The numbers that follow are not calculations or measurements: all are machine-learned estimates of what the specified method would give. Some random noise has been added.

What does ML-HSE06 hybrid DFT give for the E_bind for neutral defects (> 0 is attractive) of Br on Si's site next to interstitial Cr in zinc-blende SiGe (F-43m, an ordered alloy)? 1.5 eV.
The table lists the ML-r2SCAN meta-GGA solute segregation energy (energy with the dopant at its preferred interface site less that with it in the semiconductor) for a single ruthenium interstitial at the interface of Sc5Sn3 on Si(100) (remark: an idealized interface) as -2.3 eV.
The relaxed separation energy per unit area for an interface holding chlorine at 12.1 atoms per nm² between Au(111) and rhombohedral oxyfluoride-structured YOF(0001) (remark: this method failed a lab check: a work of adhesion's change between two substrates), according to ML-r2SCAN+rVV10, is 0.4 J/m².
Estimated interfacial dopant segregation energy for the TiAl2/Si(111) heterointerface hosting an interstitial copper atom (remark: an idealized interface) (ML-r2SCAN meta-GGA): about -1.53 eV.
The table lists the ML-HSE06 hybrid DFT association energy (neutral pair from neutral constituents, > 0 is attractive) for H on O's site next to Te on O's site in InGaZnO4 (P2/m, an ordered alloy) as 0.7 eV.
With ML-HSE06 hybrid DFT, the trap binding energy (last interstitial only, all species neutral, positive if trapped) for the Hf_i defect bound to a vacant site bordered by two C in substitutional positions in germanium (Ge) is 5.73 eV.
The short answer is that the ML-r2SCAN+rVV10 work of separation for B-type pentoxide-structured Nb2O5(111) coated with W(110), with 4.0 atoms of nitrogen per square nanometre at the boundary (remark: this method failed a lab check: a work of adhesion's change between two substrates) is 1.4 J/m².
Based on ML-r2SCAN+rVV10, the film-substrate work of separation (including relaxation, with the impurity remaining on the surface where it is more stable) for the Sb(0001)/C-terminated ζ-Fe2N-structured W2C(110) boundary decorated with an amount of carbon equivalent to 1.12 ML (remark: this method has passed no lab check, and failed one on pairs that react) is estimated at 0.7 J/m².
